Estimates from a network trained on simulations for materials that may not exist (not simulated directly)

With ML-r²SCAN, we obtain for non-crystalline CaSiSbSe (atomic ratio Ca:Si:Sb:Se = 32:28:4:36) (remark: a learned potential made the glass) a static k value of 13.6.
Calculations on non-crystalline Si–Mg–Y–O–N (27.1 at.% Si, 15.4 at.% Mg, 4.2 at.% Y, 8 at.% O and 45.3 at.% N) with ML-r²SCAN (remark: a learned potential made the glass) yield a static k value of 11.0.